Crystal  Space group  Theory  Result
Y6Hf12Pd  P3m1  ML-r²SCAN  unscreened plasma frequency 1.82 eV
ScNbInN  P-6m2  ML-r2SCAN, quasi-harmonic to first order  average linear CTE at 300 K (r2SCAN) 8.4 ×10⁻⁶ K⁻¹